We used a machine-learned model to estimate what the named method would give for every value below; these are not calculations or measurements. Some random noise has been added.

Based on estimated r2SCAN, the minimum segregation energy (interface minus semiconductor interior, at the most favourable site) for interstitial Au at the junction of CaSi and SiGe(001) (remark: an idealized interface) is estimated at -2.57 eV.
This section concerns TaB on Si(110) with the In-on-Si substitution at the interface (remark: an idealized interface), whose segregation energy (dopant energy at the best interface site minus that inside the semiconductor) in estimated r2SCAN is -1.9 eV.
For reference, the estimated r2SCAN solute segregation energy (energy with the dopant at its preferred interface site less that with it in the semiconductor) for Ag at an interstitial site placed at the Pd3Sn-on-SiGe(001) interface (remark: an idealized interface) is -1.1 eV.
For the interface segregation energy for an interface between Pb (fcc) and Si(111) containing an extra F atom between lattice sites (remark: an idealized interface), the estimated r2SCAN value is -2.5 eV.
If you need the best-site segregation energy (interface minus semiconductor interior) for an interstitial Pd atom at the buried interface of W (bcc)-covered Si(110) (remark: an idealized interface), estimated r2SCAN gives -1.7 eV.
Estimated r2SCAN predicts the interface segregation energy for In at a site normally held by Si located at the Si(110)/Yb boundary (remark: an idealized interface) to be about -1.3 eV.
For the dopant segregation energy for Se at a site normally held by Si at the interface of Si(110) with an overlayer of Lu (hcp) (remark: an idealized interface), the estimated r2SCAN value is -3.14 eV.
The entry for the Be-on-Si substitution placed at the Ru-on-Si(110) interface (remark: an idealized interface) records the estimated r2SCAN best-site segregation energy (interface minus semiconductor interior) as -2.6 eV.
